Machine-learning estimates, not calculations

ML-estimated HSE run on α-quartz SiO2 in P3221, S on O's site next to interstitial C finished: association energy (isolated defects minus complex) for neutral defects = 1.07 eV
surrogate HSE run on gallium mononitride, Ga self-interstitial adjacent to substitutional I on the N site (Ga_i–I_N) (remark: shallow levels aren't counted) finished: ε(3+/+) − Ev = 2.27 eV
estimated HSE run on monoclinic zirconium(IV) oxide, H interstitial adjacent to substitutional Si on the Zr site (H_i–Si_Zr) finished: association energy (isolated defects minus complex) for EF at the CBM = 0.63 eV
estimated HSE run on polar orthorhombic hafnium(IV) oxide in Pca2_1, No. 29, O self-interstitial adjacent to the Cr interstitial (O_i–Cr_i) finished: association energy (isolated defects minus complex) for (Cr_i–O_i)⁴⁻ from Cr_i²⁻ + O_i²⁻ = 0.1 eV
surrogate HSE run on alpha-aluminum(III) oxide, H interstitial adjacent to substitutional Sc on the Al site (H_i–Sc_Al) finished: association energy (isolated defects minus complex) for neutral defects = 0.25 eV
ML-estimated HSE run on rutile titanium(IV) oxide in P4_2/mnm, No. 136, Cl interstitial adjacent to substitutional Fe on the Ti site (Cl_i–Fe_Ti) (remark: shallow levels aren't counted) finished: Ec − ε(3+/2+) = 3.18 eV
ML-HSE run on β-trisilicon tetranitride, substitutional In on the Si site adjacent to substitutional Ga on the N site (In_Si–Ga_N) finished: association energy (isolated defects minus complex) for (Ga_N–In_Si)³⁺ from Ga_N³⁺ + In_Si⁰ = 3.65 eV
ML-predicted HSE run on elemental silicon, Cr interstitial adjacent to the C interstitial (Cr_i–C_i) finished: association energy (isolated defects minus complex) for EF at the CBM = 2.08 eV
estimated HSE run on cubic Sc2O3 in Ia-3, F on O's site next to interstitial Be finished: association energy (isolated defects minus complex) for (F_O–Be_i)⁺ from F_O⁺ + Be_i⁰ = 0.39 eV
surrogate HSE run on A-type lanthanum sesquioxide, substitutional Mg on the La site adjacent to substitutional Fe on the La site (Mg_La–Fe_La) finished: association energy (isolated defects minus complex) for EF at midgap = 0.15 eV
ML-predicted HSE run on indium monophosphide, substitutional Mn on the In site adjacent to substitutional F on the P site (Mn_In–F_P) (remark: shallow levels aren't counted) finished: ε(0/-) − Ev = 1.33 eV
ML-predicted HSE run on 2H-tungsten(IV) selenide in P6_3/mmc, No. 194, F interstitial adjacent to substitutional Ga on the W site (F_i–Ga_W) finished: association energy (isolated defects minus complex) for (Ga_W–F_i)⁰ from Ga_W⁺ + F_i⁻ = 0.64 eV
estimated HSE run on CuAu-type In0.5Ga0.5As, K interstitial adjacent to a vacant In site (K_i–Va_In), ordered mixed crystal finished: association energy (isolated defects minus complex) for (Va_In–K_i)⁰ from Va_In⁻ + K_i⁺ = 0.71 eV
surrogate HSE run on aluminium nitride, substitutional Ta on the Al site adjacent to substitutional Li on the Al site (Ta_Al–Li_Al) finished: association energy (isolated defects minus complex) for (Li_Al–Ta_Al)⁰ from Li_Al²⁻ + Ta_Al²⁺ = 2.36 eV
ML-estimated HSE run on α-quartz germanium(IV) oxide in P3_121, No. 152, substitutional Zr on the Ge site adjacent to substitutional Ti on the Ge site (Zr_Ge–Ti_Ge) finished: association energy (isolated defects minus complex) for (Ti_Ge–Zr_Ge)⁰ from Ti_Ge⁰ + Zr_Ge⁰ = 0.05 eV
ML-estimated HSE run on 4H-carborundum in P6_3mc, No. 186, substitutional Ge on the Si site adjacent to substitutional Ga on the C site (Ge_Si–Ga_C) finished: association energy (isolated defects minus complex) for (Ga_C–Ge_Si)⁻ from Ga_C⁻ + Ge_Si⁰ = -0.07 eV
ML-HSE run on gallium monoarsenide, Ni interstitial adjacent to substitutional B on the Ga site (Ni_i–B_Ga) finished: association energy (isolated defects minus complex) for (B_Ga–Ni_i)⁰ from B_Ga⁰ + Ni_i⁰ = 0.17 eV
surrogate HSE run on zinc-blende SiGe in F-43m, C on Si's site next to interstitial Mn, an ordered alloy finished: association energy (isolated defects minus complex) for (C_Si–Mn_i)⁺ from C_Si⁰ + Mn_i⁺ = 0.34 eV
ML-HSE run on β-gallium sesquioxide in C2/m, No. 12, vanadium interstitial adjacent to the Ga self-interstitial finished: association energy (isolated defects minus complex) for Fermi level at the host's own trapped hole's level = -1.92 eV
estimated r²SCAN run on zinc telluride, Pt diffusing interstitially, neutral finished: migration barrier = 0.58 eV
ML-estimated HSE run on zinc-blende ZnS in F-43m, interstitial K next to interstitial Li (remark: shallow levels aren't counted) finished: ε(2+/0) − Ev = 2.64 eV
ML-predicted HSE run on cubic yttrium sesquioxide in Ia-3, No. 206, O self-interstitial adjacent to substitutional C on the Y site (O_i–C_Y) (remark: shallow levels aren't counted) finished: ε(+/-) − Ev = 1.76 eV
ML-predicted HSE run on sinoite (disilicon dinitride oxide), substitutional S on the O site adjacent to substitutional P on the N site (S_O–P_N) finished: association energy (isolated defects minus complex) for (P_N–S_O)²⁺ from P_N⁺ + S_O⁺ = 0.61 eV
estimated HSE run on bixbyite diindium trioxide, substitutional Zr on the In site adjacent to substitutional La on the In site (Zr_In–La_In) finished: association energy (isolated defects minus complex) for neutral defects = 0.12 eV